Estimates for ideal, clean interfaces

When Zn2SnO4(001) [spinel (100)] with a TiB(001) overlayer is calculated with ML-r2SCAN+rVV10 (remark: this method failed a lab check: work of separation), the ideal work of separation (W_sep) is 3.24 J m-2.
When Fm-3m Cu(110) on Pm-3m FeNi3(111) is calculated with ML-r2SCAN+rVV10, the ideal work of separation (W_sep) is 3.35 J m-2.
When ThS2(001) with a TlBiS2(10-11) overlayer is calculated with ML-r2SCAN+rVV10, the ideal work of separation (W_sep) is 0.89 J m-2.
We ran ML-r2SCAN+rVV10 on BaSiO3(001) with a SrPd5(0001) overlayer (remark: this method failed a lab check: work of separation) and found that its ideal work of separation (W_sep) is 0.97 J m-2.
We ran ML-r2SCAN+rVV10 on AgAlTe2(110) with a GdAlO3(001) overlayer and found that its ideal work of separation (W_sep) is 0.97 J m-2.
We ran ML-r2SCAN+rVV10 on Mg2Sn(110) with a Rh(111) overlayer (remark: this method failed a lab check: work of separation) and found that its ideal work of separation (W_sep) is 2.94 J m-2.
We ran ML-r2SCAN+rVV10 on Sn(110) with a Hf(10-11) overlayer and found that its ideal work of separation (W_sep) is 2.78 J m-2.
When Fm-3m TiN(100) on R-3m NaRhO2(10-14) is calculated with ML-r2SCAN+rVV10 (remark: this method failed a lab check: work of separation), the ideal work of separation (W_sep) is 2.99 J m-2.
We ran ML-r2SCAN+rVV10 on P63/mmc Be(0001) on F-43m TiPtSn(100) (remark: this method failed a lab check: work of separation) and found that its ideal work of separation (W_sep) is 2.47 J m-2.
We ran ML-r2SCAN+rVV10 on Fm-3m Ag(111) on P3121 GeO2(01-11) (remark: this method failed a lab check: work of separation) and found that its ideal work of separation (W_sep) is 1.8 J m-2.
When LaSe(100) with a Sc3InN(110) overlayer is calculated with ML-r2SCAN+rVV10, the ideal work of separation (W_sep) is 1.31 J m-2.
We ran ML-r2SCAN+rVV10 on I4/mcm Mo5Si3(110) on Pm-3m TmAu(100) and found that its ideal work of separation (W_sep) is 3.35 J m-2.
When t-ZrO2(100) with a Nb5N6(0001) overlayer is calculated with ML-r2SCAN+rVV10 (remark: this method failed a lab check: work of separation), the ideal work of separation (W_sep) is 2.08 J m-2.
We ran ML-r2SCAN+rVV10 on Fm-3m Al(100) on P6/mmm Li3N(11-20) (remark: this method failed a lab check: work of separation) and found that its ideal work of separation (W_sep) is 2.03 J m-2.
When ZnPdF6(01-12) with a CuAu(101) overlayer is calculated with ML-r2SCAN+rVV10 (remark: this method failed a lab check: work of separation), the ideal work of separation (W_sep) is 1.15 J m-2.
We ran ML-r2SCAN+rVV10 on Pmmn Ag3Sn(001) on P-3m1 SrMg2N2(0001) (remark: this method failed a lab check: work of separation) and found that its ideal work of separation (W_sep) is 1.13 J m-2.
When TiSi2(001) [Cmcm] with a LaPd3(100) overlayer is calculated with ML-r2SCAN+rVV10, the ideal work of separation (W_sep) is 3.74 J m-2.
We ran ML-r2SCAN+rVV10 on an Au(111) coating on Nb2O5(100) (B-type pentoxide type) (remark: this method failed a lab check: a work of adhesion's change between two substrates) and found that its separation work is 0.62 J m-2.
We ran ML-r2SCAN+rVV10 on Pd(001) on Si3N4(0001) (α-silicon nitride structure) (remark: this method failed its lab check) and found that its separation work is 2.14 J m-2.
When PdSb2(110) with an Yb(110) overlayer is calculated with ML-r2SCAN+rVV10, the ideal work of separation (W_sep) is 2.6 J m-2.
We ran ML-r2SCAN+rVV10 on Cmcm TiSi2(010) on Pm-3m TbHg(111) and found that its ideal work of separation (W_sep) is 2.78 J m-2.
We ran ML-r2SCAN+rVV10 on ZnTe(100) with a Mn2Au(001) overlayer (remark: this method failed a lab check: work of separation) and found that its ideal work of separation (W_sep) is 1.41 J m-2.
When Im-3m Nb(110) on P6/mmm BaAg5(11-21) is calculated with ML-r2SCAN+rVV10, the ideal work of separation (W_sep) is 2.34 J m-2.
We ran ML-r2SCAN+rVV10 on I4/mmm Ba2ZnN2(101) on F-43m AlAs(111)B and found that its ideal work of separation (W_sep) is 1.9 J m-2.
We ran ML-r2SCAN+rVV10 on SrF2(110) with a Cr3C2(001) overlayer (remark: this method failed a lab check: work of separation) and found that its ideal work of separation (W_sep) is 0.66 J m-2.
When P63mc CdBr2(0001) on I4/mmm SnF4(001) is calculated with ML-r2SCAN+rVV10, the ideal work of separation (W_sep) is 0.13 J m-2.
We ran ML-r2SCAN+rVV10 on CsCl(110) with a Mo2C(010) overlayer (remark: this method failed a lab check: work of separation) and found that its ideal work of separation (W_sep) is 0.75 J m-2.
We ran ML-r2SCAN+rVV10 on Ta5Si3(101) with a PtCoO2(0001) overlayer and found that its ideal work of separation (W_sep) is 6.45 J m-2.
When Ca2Sn(100) with a LuMg(111) overlayer is calculated with ML-r2SCAN+rVV10 (remark: this method failed a lab check: work of separation), the ideal work of separation (W_sep) is 1.61 J m-2.
We ran ML-r2SCAN+rVV10 on cubic GeTe(111) with a Bi2GeTe4(0001) overlayer and found that its ideal work of separation (W_sep) is 0.45 J m-2.
When MgPd(100) with a Cu(100) overlayer is calculated with ML-r2SCAN+rVV10, the ideal work of separation (W_sep) is 3.06 J m-2.
When LiZn(110) with a Li(111) overlayer is calculated with ML-r2SCAN+rVV10, the ideal work of separation (W_sep) is 1.31 J m-2.